Estimated by a model fitted to DFT

compound, method, remark, work of separation W_sep [J m⁻²]
Zr₅Ge₃(0001)/Ir₂P(111), surrogate r2SCAN+rVV10, -, 4.05
Pm-3m VRh3(110) on P63/mmc NiSb(10-11), surrogate r2SCAN+rVV10, -, 3.85
Fm-3m Al(110) on Pm-3m SrTiO3(110), surrogate r2SCAN+rVV10, this method failed a lab check: work of separation, 1.63
PaN(100)/K₂Pt(111), surrogate r2SCAN+rVV10, this method failed a lab check: work of separation, 1.22